compound & functional & remark & result \\
\hline
In0.5625Ga0.4375As/In0.3125Ga0.6875As heterojunction on GaAs(001) & ML-HSE06 with spin–orbit coupling & this method failed a lab check & CBM of In0.3125Ga0.6875As relative to In0.5625Ga0.4375As 0.1 eV \\
In0.5Al0.1875Ga0.3125As/AlAs0.625Sb0.375 heterojunction on Si0.375Ge0.625(001) & ML-HSE06 with spin–orbit coupling & this method failed a lab check & CBM of AlAs0.625Sb0.375 relative to In0.5Al0.1875Ga0.3125As 0.2 eV \\
ZnSe0.3125Te0.6875/ZnSe0.625Te0.375 on InP(001) & ML-HSE06 with spin–orbit coupling & this method failed a lab check & CBM of ZnSe0.625Te0.375 relative to ZnSe0.3125Te0.6875 -0.2 eV \\
GaAs0.875Sb0.125/Al0.375Ga0.625As0.625Sb0.375 on In0.625Al0.375As(001) & ML-HSE06 with spin–orbit coupling & this method failed a lab check & CBM of Al0.375Ga0.625As0.625Sb0.375 relative to GaAs0.875Sb0.125 0.5 eV \\
In0.25Ga0.75As/In0.3125Ga0.6875P heterojunction on GaAs(001) & ML-HSE06 with spin–orbit coupling & this method failed a lab check & CBM of In0.3125Ga0.6875P relative to In0.25Ga0.75As 0.5 eV \\
Al0.125Ga0.875As0.5625P0.4375/In0.25Al0.75As0.75P0.25 heterojunction on GaAs(110) & ML-HSE06 with spin–orbit coupling & this method failed a lab check & CBM of In0.25Al0.75As0.75P0.25 relative to Al0.125Ga0.875As0.5625P0.4375 -0.1 eV \\
In0.5625Al0.4375As0.875Sb0.125/In0.625Al0.125Ga0.25As on InAs(001) & ML-HSE06 with spin–orbit coupling & this method failed a lab check & CBM of In0.625Al0.125Ga0.25As relative to In0.5625Al0.4375As0.875Sb0.125 -0.4 eV \\
GaAs0.9375Sb0.0625/In0.8125Ga0.1875As0.375P0.625 heterojunction on GaAs(001) & ML-HSE06 with spin–orbit coupling & this method failed a lab check & CBM of In0.8125Ga0.1875As0.375P0.625 relative to GaAs0.9375Sb0.0625 -0.2 eV \\
gallium nitride/In0.0625Al0.6875Ga0.25N heterojunction on Al0.8125Ga0.1875N(0001) & ML-HSE06 with spin–orbit coupling & this method failed a lab check & CBM of In0.0625Al0.6875Ga0.25N relative to GaN 0.6 eV \\
In0.25Al0.3125Ga0.4375As0.6875Sb0.3125/In0.25Al0.625Ga0.125Sb heterojunction on GaSb(001) & ML-HSE06 with spin–orbit coupling & this method failed a lab check & CBM of In0.25Al0.625Ga0.125Sb relative to In0.25Al0.3125Ga0.4375As0.6875Sb0.3125 0.8 eV \\
AlAs0.625P0.375/Ge on Ge(001) & ML-HSE06 with spin–orbit coupling & this method failed a lab check & CBM of Ge relative to AlAs0.625P0.375 0.2 eV \\
AlP0.875Sb0.125/ZnSe on InAs(001) & ML-HSE06 with spin–orbit coupling & this method failed a lab check & CBM of ZnSe relative to AlP0.875Sb0.125 0.1 eV \\